A fitted model's guesses for real and hypothetical materials:

ML-r²SCAN gives W2N [P-3m1] an electrical resistivity at 300 K of 17.7 μΩ cm.
ML-r²SCAN gives Zn6NiBa2 [P-3m1, trigonal] an electrical resistivity at 300 K of 56 μΩ cm.
ML-r²SCAN predicts that NiAcGe3 [Cmmm, orthorhombic] has an electrical resistivity at 300 K of 35.2 μΩ cm.
ML-GGA-PBEsol predicts that AlFe3C [Cmcm, orthorhombic] has an electrical resistivity at 300 K of 64 μΩ cm.
ML-PBEsol+SOC gives Ag3Cu [Pm-3m, cubic] an electrical resistivity at 300 K of 2.55 μΩ cm.
ML-r²SCAN gives AuLa2Y3 [P4/mmm, tetragonal] an electrical resistivity at 300 K of 80 μΩ cm.
ML-r²SCAN predicts that Pa2Th3B20 [P-4, tetragonal] has an electrical resistivity at 300 K of 20.4 μΩ cm.
ML-r²SCAN predicts that VTi2N3 [C2/m, monoclinic] has an electrical resistivity at 300 K of 47 μΩ cm.
ML-r²SCAN predicts that Cu4AlHf5Si3 [P-31m, trigonal] has an electrical resistivity at 300 K of 47 μΩ cm.
ML-r²SCAN predicts that Hg3Co [P6_3/mmc, hexagonal] has an electrical resistivity at 300 K of 43.7 μΩ cm.
ML-r²SCAN gives TlNb6KAsSe12 [I4/mmm, tetragonal] an electrical resistivity at 300 K of 178 μΩ cm.
ML-r²SCAN predicts that Ir2Sn2Fe6GaGd [R32, rhombohedral] has an electrical resistivity at 300 K of 65 μΩ cm.
ML-GGA-PBEsol gives Ni9TaLu3 [P4/m, tetragonal] an electrical resistivity at 300 K of 26.1 μΩ cm.
ML-r²SCAN gives NbZr2B6 [P6/mmm, hexagonal] an electrical resistivity at 300 K of 7.7 μΩ cm.
ML-r²SCAN predicts that Zr2AuGe4 [Cmcm] has an electrical resistivity at 300 K of 34.4 μΩ cm.
ML-GGA-PBEsol predicts that Ti4LaBaC6N6 [C2/m, monoclinic] has an electrical resistivity at 300 K of 56 μΩ cm.
ML-r²SCAN predicts that Hf3Ga4SiPt20 [Pnma] has an electrical resistivity at 300 K of 39.3 μΩ cm.
ML-PBEsol+SOC predicts that Ag3Mo [P2/m, monoclinic] has an electrical resistivity at 300 K of 7.9 μΩ cm.
ML-GGA-PBEsol predicts that Cr2B3 [Cmcm, orthorhombic] has an electrical resistivity at 300 K of 36.7 μΩ cm.
ML-r²SCAN predicts that Ti4CN2 [R-3m] has an electrical resistivity at 300 K of 31.9 μΩ cm.
ML-r²SCAN gives La8P4Te3 [C2/m, monoclinic] an electrical resistivity at 300 K of 66 μΩ cm.
ML-r²SCAN predicts that Li3S2Si2 [Immm, orthorhombic] has an electrical resistivity at 300 K of 26.7 μΩ cm.
ML-r²SCAN predicts that AuPd2Ti [Pmmn, orthorhombic] has an electrical resistivity at 300 K of 19.3 μΩ cm.
ML-r²SCAN gives Ti4GeB2N2 [P-6m2, hexagonal] an electrical resistivity at 300 K of 23.2 μΩ cm.
ML-r²SCAN predicts that Nd3La2Se5 [P-62m, hexagonal] has an electrical resistivity at 300 K of 49 μΩ cm.
ML-r²SCAN gives Ti6AlSbC4 [P63/mmc] an electrical resistivity at 300 K of 21.9 μΩ cm.
ML-r²SCAN predicts that Sb8Se9 [R-3m] has an electrical resistivity at 300 K of 119 μΩ cm.
ML-GGA-PBEsol gives Cu6Co2CdZr6As11 [I4/mmm, tetragonal] an electrical resistivity at 300 K of 32.6 μΩ cm.
ML-r²SCAN gives Nb6Mo2CN [Fm-3m] an electrical resistivity at 300 K of 30.1 μΩ cm.
ML-GGA-PBEsol gives Nb2Hf3Ge3N8 [R-3, rhombohedral] an electrical resistivity at 300 K of 38.3 μΩ cm.
ML-GGA-PBEsol predicts that Y5CSe4 [I4/m, tetragonal] has an electrical resistivity at 300 K of 30.0 μΩ cm.
ML-r²SCAN gives Mn19Ge12 [C2, monoclinic] an electrical resistivity at 300 K of 142 μΩ cm.